The numbers that follow are not calculations or measurements: all are machine-learned estimates of what the specified method would give. Some random noise has been added.

In estimated HSE06, the binding energy E_b (positive if bound) for neutral pair from neutral constituents associated with the N(O)-Ti(i) complex in HfO2 (Pca21) is 4.7 eV.
In this work, the work of separation after relaxation for Au(111) on Y2SiO5(-111) (X2 oxyorthosilicate structure) with a sheet density of 4.0e14 N atoms per cm² where the two meet (remark: this method failed a lab check: a work of adhesion's change between two substrates) at the estimated r2SCAN+rVV10 level is 0.2 J/m^2.
Checked the estimated HSE06 capture energy (drop in energy on adding one neutral interstitial to the neutral cluster) for the dopant-decorated vacancy P4V in diamond-cubic Ge with a single Cu interstitial attached and got 3.94 eV.
Estimated r2SCAN | an interface between LaCu2 and Si(001) containing one B atom in an interstitial position (remark: an idealized interface) | energy of segregation (dopant at the optimal interface site minus dopant in the semiconductor) | about -3.9 eV
Within the estimated HSE06 approximation, the total binding energy (fully separated minus clustered, neutral charge states throughout) for a single Sb2PV defect in Si takes the value about 4.77 eV.
If you need the E_b (energy cost of separating the pair) for neutral pair from neutral constituents for a Ti interstitial defect adjacent to a H interstitial defect (Ti_i–H_i) in HfO4Zr (No. 7, an ordered alloy), estimated HSE06 gives about 0.31 eV.
Note on Ag on Ge's site next to Sr on Si's site in zinc-blende SiGe (F-43m, an ordered alloy): binding energy (positive if they attract) (between neutral defects) with estimated HSE06 is 1.77 eV.
Based on estimated HSE06, the pair binding energy for neutral pair from neutral constituents (positive means attraction) for Al on Ge's site next to O on Ge's site in diamond-cubic Ge (Fd-3m) is estimated at 1.8 eV.
The energy of segregation (dopant at the optimal interface site minus dopant in the semiconductor) for Ni at an interstitial site where W meets Si(001) (remark: an idealized interface), according to estimated r2SCAN, is -1.8 eV.
System: Al at an interstitial site at the interface between Ni3Ge (Cu3Au type) and Ge(110) (remark: an idealized interface); functional: estimated r2SCAN; segregation energy per dopant atom: -3.3 eV.
For an extra Al atom between lattice sites at the interface between Hf and Ge(001) (remark: an idealized interface), estimated r2SCAN gives the interface segregation energy as -3.12 eV.
Estimated r2SCAN predicts the work of separation after relaxation for an interface holding Cl at an areal density of 13.1 nm^-2 between AgMg(110) and In2O3(110) (bixbyite structure) (remark: not checked against measurements) to be 0.3 J/m^2.
What does estimated HSE06 give for the binding energy (positive if they attract) (between neutral defects) of Ba on Ti's site next to N on O's site in anatase TiO2 (I41/amd)? 0.98 eV.
The interfacial work of separation (both surfaces relaxed, impurity retained by the one that binds it more strongly) that estimated r2SCAN+rVV10 assigns to the Ir(001)/NaF(001) (rock salt structure) interface with 11.7 atoms/nm² of S (remark: this method failed a lab check: a work of adhesion's change between two substrates) is about 0.4 J/m^2.
In the case of a single In atom replacing Si at the junction of alpha-FeSi2 and SiGe(001) (remark: an idealized interface), the segregation energy (energy change on moving the dopant from inside the semiconductor to its most stable interface site) from estimated r2SCAN is -1.3 eV.
Entry for the ScPt3/Si(111) interface with an extra Al atom between lattice sites (remark: an idealized interface): estimated r2SCAN minimum segregation energy (interface minus semiconductor interior, at the most favourable site) = -3.0 eV.
With the estimated HSE06 functional, the binding energy (positive if they attract) (between neutral defects) for the complex formed by P at a substitutional site and vanadium in an interstitial position in diamond-cubic germanium (Fd-3m) works out to 0.66 eV.
Within estimated HSE06, the interstitial detachment energy (cost of moving the added interstitial far from the cluster, all species neutral) for Cl at an interstitial site attached to a cluster of three In substituted next to a vacancy in Ge comes to about 3.3 eV.
